Surrogate-model predictions

We ran surrogate HSE06 on a complex of F in place of one Ge atom and a Cl interstitial in diamond-cubic Ge (remark: shallow levels aren't counted) and found that its CBM-referenced depth of ε(+1/0) is 0.52 eV.
When a complex of a palladium atom occupying a carbon site and a chromium interstitial in 4H-SiC is calculated with ML-estimated HSE06 (remark: shallow levels aren't counted), the transition level below conduction band (+1/0) is 1.65 eV.
We ran ML-estimated HSE06 on one B atom in place of a host Ti atom and one Cu atom in an interstitial position side by side in rutile TiO2 and found that its energy gain upon B_Ti(0) + Cu_i(+2) → B_Ti–Cu_i(+2) is 1.07 eV.
When a nearest-neighbor pair of a phosphorus atom occupying a zirconium site and oxygen at a hafnium site in HfZrO4 [Pc] (an ordered alloy) is calculated with ML-HSE06, the binding energy of the +1 complex is 1.02 eV.
When a nearest-neighbor pair of a Mn_i interstitial and Cu in place of one Ga atom in zinc-blende GaAs is calculated with surrogate HSE06 (remark: shallow levels aren't counted), the thermodynamic +1/0 level above the valence band is 0.24 eV.
We ran ML-HSE06 on a single Br atom replacing O paired with W substituting for Hf at nearest-neighbour distance in monoclinic HfO2 (remark: shallow levels aren't counted) and found that its energy of the -3/-4 transition above the valence band top is 5.61 eV.
We ran ML-predicted HSE06 on O on C's site next to interstitial Fe in diamond and found that its binding energy (positive if they attract) (between neutral defects) is 4.48 eV.
When a complex of the K-on-Al substitution and the Cl-on-O substitution at nearest-neighbour separation in α-Al2O3 is calculated with ML-HSE06 (remark: shallow levels aren't counted), the (+2/+1) level measured from the valence band maximum is 0.33 eV.
We ran estimated HSE06 on substitutional Mg on the Si sublattice beside substitutional Be on the Si sublattice in β-Si3N4 and found that its association energy for Be_Si(0) + Mg_Si(-1) → Be_Si–Mg_Si(-1) is 0.97 eV.
We ran estimated HSE06 on a nearest-neighbor pair of lithium substituting for indium and a Be_In substitution in bixbyite In2O3 [Ia-3] and found that its Fermi-level-dependent binding energy at the conduction band's bottom is -0.61 eV.
When the first-neighbour pair formed by interstitial Ni and the Co_i defect in hexagonal La2O3 is calculated with ML-HSE06 (remark: shallow levels aren't counted), the CBM-referenced depth of ε(-2/-3) is 0.18 eV.
We ran ML-estimated HSE06 on the Ta_In-Fe_i complex in zinc-blende InP and found that its energy lowering upon pairing, Ta_In(+2) + Fe_i(+1) → Ta_In–Fe_i(+3) is -0.56 eV.